Estimated by a model fitted to DFT

At the estimated HSE06 level, a single Sn atom replacing Al immediately neighbouring F occupying one O site in α-Al2O3 shows a binding energy (positive if they attract) (F_O(-1) + Sn_Al(-1) + 2 e⁻ → F_O–Sn_Al(-4)) of 2.16 eV.
According to ML-predicted HSE06, Mn on the Hf sublattice and a single La atom replacing Hf on neighbouring sites in baddeleyite-type HfO2 has a charge-neutral pair binding energy of 1.01 eV.